Surrogate-model predictions

Within ML-predicted HSE06, Lu on Hf's site next to Si on Hf's site in polar orthorhombic HfO2 is found to have a binding energy (positive if they attract) (Lu_Hf(-1) + Si_Hf(-1) → Lu_Hf–Si_Hf(-2)) of 0.06 eV.
The first-neighbour pair formed by a vacant Al site and the Mn_Al substitutional defect in theta-Al2O3 (C2/m) was studied in ML-estimated HSE06 (remark: shallow levels aren't counted), where its location of ε(-1/-2) above the valence band edge equals 2.26 eV.
Mobile interstitial Co carrying total charge -1 in ZnTe (zinc-blende) was studied in surrogate HSE06, where its diffusion barrier equals 0.64 eV.
Within ML-estimated r2SCAN, gallium migration by the interstitial mechanism in SiO2 (P3221) (α-quartz, charge +3) is found to have a migration energy of 0.18 eV.
Within ML-predicted HSE06, the Li_In-Mg_In complex in c-In2O3 (remark: shallow levels aren't counted) is found to have a -2/-3 ionization level above the VBM of 1.99 eV.
Pt interstitial [0] in wurtzite BeO was studied in ML-r2SCAN, where its migration energy equals 0.9 eV.
Within ML-HSE06, barium at a zirconium site beside arsenic in place of one oxygen atom in monoclinic ZrO2 (remark: shallow levels aren't counted) is found to have a transition level for +3/+1 relative to the VBM of 2.38 eV.
A F_i interstitial beside sulfur at a carbon site in diamond (C) was studied in ML-HSE06, where its equilibrium binding energy at the valence band's top equals 2.75 eV.